A fitted model's guesses for possibly hypothetical materials:

[ML-r2SCAN+rVV10 with HSE06 band edges] cubic MgPd(111)/tetragonal ZnSnAs2(101) stack (remark: this method failed a lab check): n-SBH = 0.30 eV
[ML-r2SCAN+rVV10 with HSE06 band edges] cubic Ni(100)/hexagonal LaSeF(0001) stack (remark: this method failed a lab check): n-SBH = 0.36 eV
[ML-r2SCAN+rVV10 with HSE06 band edges] Im-3m Ta(100) on I4/mmm Li2CN2(101) (remark: this method failed a lab check): n-SBH = 1.52 eV
[ML-r2SCAN+rVV10 with HSE06 band edges] hexagonal TaSi2(10-11)/monoclinic InNbO4(010) stack (remark: this method failed a lab check): n-SBH = 0.83 eV
[ML-r2SCAN+rVV10 with HSE06 band edges] orthorhombic Ru4Si3(001)/rhombohedral YOF(0001) stack (remark: this method failed a lab check): n-SBH = 3.05 eV
[ML-r2SCAN+rVV10 with HSE06 band edges] cubic Al(110)/tetragonal TlInSe2(100) stack (remark: this method failed a lab check): n-SBH = -0.11 eV
[ML-r2SCAN+rVV10 with HSE06 band edges] cubic YPd3(110)/cubic AlP(110) stack (remark: this method failed a lab check): n-SBH = 0.92 eV
[ML-r2SCAN+rVV10 with HSE06 band edges] C2/m CuAl(11-2) on Pnma LaScO3(111) (remark: this method failed a lab check): n-SBH = 2.01 eV
[ML-r2SCAN+rVV10 with HSE06 band edges] tetragonal NbP(001)/orthorhombic BaTiO3(010) stack (remark: this method failed a lab check): n-SBH = 0.18 eV
[ML-r2SCAN+rVV10 with HSE06 band edges] P-6m2 LiPd(10-11) on Fm-3m CaO(100) (remark: this method failed a lab check): n-SBH = 2.00 eV
[ML-r2SCAN+rVV10 with HSE06 band edges] cubic Ca(111)/cubic CdS(110) stack (remark: this method failed a lab check): n-SBH = -0.11 eV
[ML-r2SCAN+rVV10 with HSE06 band edges] cubic TiW(110) [bcc (110)]/cubic CaO(100) stack (remark: this method failed a lab check): n-SBH = 1.12 eV
[ML-r2SCAN+rVV10 with HSE06 band edges] hexagonal YB2(10-10)/Dy2S3(0001) (P-3m1) stack (remark: this method failed a lab check; 4f levels left out): n-SBH = 0.64 eV
[ML-r2SCAN+rVV10 with HSE06 band edges] hexagonal Ti2AlC(0001)/cubic SiC2N4(100) stack (remark: this method failed a lab check): n-SBH = 2.64 eV
[ML-r2SCAN+rVV10 with HSE06 band edges] cubic ZrIr3(110)/cubic MgS(100) stack (remark: this method failed a lab check): n-SBH = 1.31 eV
[ML-r2SCAN+rVV10 with HSE06 band edges] cubic Ag(110)/tetragonal Ba2ZrO4(001) stack (remark: this method failed a lab check): n-SBH = 1.85 eV